ML-r²SCAN+D3 predicts that a-As0.68Se0.21Si0.08S0.03 (remark: a learned potential made the glass) has an estimated gap without tail states of 1.46 eV.

ML-HSE06 predicts that amorphous Y78Mg22 oxide (remark: a learned potential made the glass) has an estimated gap with tail states of 4.71 eV.